Machine-learning estimates for possibly hypothetical materials (not calculations).

Q: What does ML-DFT (r2SCAN) give for La4NiPdRu2 in F-43m?
A: The estimated band gap with spin-orbit coupling is 0.00 eV.

Task: estimate the ML-hybrid DFT (HSE06) result for CuGa2PN4 in Pmn2_1.
Answer: estimated band gap with spin-orbit coupling 3.10 eV

Task: estimate the ML-hybrid DFT (HSE06) result for Y4InN5 in P4/mmm.
Answer: estimated band gap with spin-orbit coupling 0.98 eV

Task: estimate the ML-hybrid DFT (HSE06) result for Mg5Ru2N6 in C2/c.
Answer: estimated band gap with spin-orbit coupling 0.56 eV

Q: What does ML-hybrid DFT (HSE06) give for BaSr3Hf3SnN8 in R3m?
A: The estimated band gap with spin-orbit coupling is 1.68 eV.

Task: estimate the ML-hybrid DFT (HSE06) result for BaAg2SiSeS3 in P1.
Answer: estimated band gap with spin-orbit coupling 1.67 eV

Task: estimate the ML-r2SCANh result for LaGa15Al16P32 in I-42m.
Answer: estimated band gap with spin-orbit coupling 2.23 eV

Q: What does ML-hybrid DFT (HSE06) give for LiAgIn2O4 in P63/mmc?
A: The estimated band gap with spin-orbit coupling is 2.16 eV.

Task: estimate the ML-hybrid DFT (HSE06) result for BaSc2Se4 in Pnma.
Answer: estimated band gap with spin-orbit coupling 1.64 eV

Q: What does ML-hybrid DFT (HSE06) give for Li2PtI4 in P4/mmm?
A: The estimated band gap with spin-orbit coupling is 1.64 eV.

Q: What does ML-r2SCAN+rVV10 give for C12H10Pb3N2Sb in P-1?
A: The estimated band gap with spin-orbit coupling is 0.96 eV.

Q: What does ML-DFT (r2SCAN) give for Ca3PtSi2 in Pnma?
A: The estimated band gap with spin-orbit coupling is 0.00 eV.